compound & symmetry & system & theory & remark & result \\
\hline
Ag2CdGeS4 & Pmn21 & C on Ge's site, in the growth that favours it most & ML-r2SCAN with HSE06 band edges & further charges may be stable & formation energy with Fermi level in mid gap 1.76 eV \\
orthorhombic FeTaO4 & No. 33 & (0 0 1) face, from the bulk band edges & ML-HSE06 & - & ionization energy 8.62 eV \\
PtTa on amorphous HfSiO4 & - & - & ML-r²SCAN & a learned potential made the glass; this method failed a lab check & effective work function 4.45 eV \\
monoclinic Ba4Ag2Sb2SeS & No. 13 & neutral vacant Ag site (Va_{Ag}), Ag-rich chemical potentials & ML-r2SCAN+rVV10 & - & formation energy 0.27 eV \\
largely disordered Sr on amorphous HfSiO4 with 2 O/nm² between them & - & - & ML-r²SCAN & a learned potential made the glass; this method failed a lab check & effective work function 3.63 eV \\
hexagonal Zr3Nb2Ge3 & No. 193 & - & ML-r2SCAN, from the Fermi surface & - & mean plasma frequency 2.64 eV \\
cubic PtSn2 & No. 225 & - & ML-PBEsol with spin–orbit coupling & - & phonon-limited resistivity at 300 K 13.3 μΩ cm \\
GaN/Ti0.8Zr0.2O1.38N0.35 interface & - & - & ML-r2SCAN with hybrid band edges & a learned potential made the glass; this method failed a lab check & electron barrier 0.25 eV \\